ML-r2SCAN predicts that monoclinic NbSnTe (space group P21/m) has a small-sphere absorption in water over the 700–1350 nm range of 4.9 μm²/μm³.
ML-r2SCAN predicts that tetragonal Ru2HfGe (space group P-4m2) has a small-sphere absorption in water over the 700–1350 nm range of 2.1 μm²/μm³.
ML-r2SCAN gives orthorhombic BaAu2Ga3 (space group Cmcm) a small-sphere absorption in water over the 700–1350 nm range of 3.9 μm²/μm³.
ML-r2SCAN predicts that triclinic Au5Zn5Ga2 (space group P-1) has a small-sphere absorption in water over the 700–1350 nm range of 2.5 μm²/μm³.
ML-r2SCAN predicts that tetragonal Ni2AgGe2 (space group P4/mbm) has a small-sphere absorption in water over the 700–1350 nm range of 4.6 μm²/μm³.
ML-r2SCAN predicts that tetragonal SrAu2Sn2 (space group P4/nmm) has a small-sphere absorption in water over the 700–1350 nm range of 6.5 μm²/μm³.
ML-r2SCAN predicts that monoclinic Ta7Ti7C2 (space group P21) has a small-sphere absorption in water over the 700–1350 nm range of 4.3 μm²/μm³.
ML-r2SCAN gives hexagonal CaGa4Al (space group P6/mmm) a small-sphere absorption in water over the 700–1350 nm range of 2.1 μm²/μm³.
ML-r2SCAN gives tetragonal Fe4ZnGa5 (space group P4/mmm) a small-sphere absorption in water over the 700–1350 nm range of 4.1 μm²/μm³.
ML-r²SCAN+rVV10 gives Ba2PdAu3Bi4 (space group P-4m2) a small-sphere absorption in water over the 700–1350 nm range of 7.6 μm²/μm³.
ML-r2SCAN predicts that trigonal Si7Mo14RuRh2 (space group P-31m) has a small-sphere absorption in water over the 700–1350 nm range of 3.3 μm²/μm³.
ML-r2SCAN gives tetragonal Ag9In2Pt (space group P4/mmm) a small-sphere absorption in water over the 700–1350 nm range of 1.8 μm²/μm³.